# Approximate values from a learned model (not calculations)

When palladium vanadium telluride (Pd2VTe3) in P21/m is calculated with ML-r2SCAN, the plasma frequency is 2.28 eV.
When a Be2Fe/Ge(110) Schottky contact is calculated with ML-r2SCAN with HSE06 band edges (remark: this method failed a lab check), the electron barrier is 0.43 eV.